Estimated by a model fitted to DFT

crystal, space group, system, functional, remark, result
HfO2, "Pca21, #29", Li–Sn defect pair (Li_i–Sn_Hf), ML-HSE06, -, "complex binding energy ((Sn_Hf-Li_i)^-1 from Sn_Hf^-2 + Li_i^+1, positive = bound) 0.73 eV"
wurtzite OZn, -, "Br diffusing interstitially, q=+3", ML-predicted HSE06, -, migration barrier 1.03 eV
rutile O2Ti, -, S–O defect pair (S_O–O_Ti), ML-HSE06, -, "complex binding energy ((O_Ti-S_O)^-3 from O_Ti^-3 + S_O^0, positive = bound) 1.44 eV"
B1 MgO, -, Se–F defect pair (Se_O–F_O), estimated HSE06, -, "complex binding energy ((F_O-Se_O)^-1 from F_O^+1 + Se_O^0 + 2 e⁻, positive = bound) 0.28 eV"
hexagonal La2O3, P-3m1, S on O's site next to a vacancy of O, ML-HSE06, -, "complex binding energy ((S_O-V_O)^+8 from S_O^+6 + V_O^+2, positive = bound) -1.14 eV"
ZrSiO4, I41/amd, Ba on Si's site next to interstitial Na, ML-HSE06, shallow levels aren't counted, E(+2/+1) - E_VBM 0.75 eV
beta-Ga2O3, C2/m, Hf on Ga's site next to Na on Ga's site, ML-HSE06, -, "complex binding energy ((Hf_Ga-Na_Ga)^0 from Hf_Ga^+1 + Na_Ga^-1, positive = bound) 0.67 eV"
zinc-blende AsB, -, "vanadium diffusing interstitially, q=0", ML-r2SCAN, -, migration barrier 2.6 eV
4H-CSi, "P63mc, #186", N–As defect pair (N_i–As_C), estimated HSE06, shallow levels aren't counted, E(+2/+1) - E_VBM 0.8 eV
BN, "F-43m, #216", H–Fe defect pair (H_i–Fe_i), ML-estimated HSE06, shallow levels aren't counted, E(+2/+1) - E_VBM 2.24 eV
ZnSe, F-43m, "S migration by the interstitial mechanism, zinc-blende, charge 0", surrogate r2SCAN, -, migration barrier 0.65 eV
β-Si3N4, P63/m, Ge on Si's site next to interstitial Fe, ML-HSE06, shallow levels aren't counted, E_CBM - E(+2/+1) 5.21 eV
rock-salt NZr, -, vacancy-mediated Ga diffusion on the N sublattice, ML-predicted r2SCAN, -, migration barrier 3.84 eV
theta-Al2O3, C2/m, Si on Al's site next to Si on Al's site, estimated HSE06, shallow levels aren't counted, E(0/-2) - E_VBM 6.53 eV
diamond cubic Si, "Fd-3m, #227", vanadium in an interstitial position neighboring substitutional Al, ML-estimated HSE06, -, "complex binding energy ((Al_Si-vanadium_i)^+1 from Al_Si^-1 + vanadium_i^+2, positive = bound) 1.17 eV"
cubic O3Y2, "Ia-3, #206", H–Ni defect pair (H_i–Ni_Y), ML-estimated HSE06, shallow levels aren't counted, E_CBM - E(+2/+1) 5.09 eV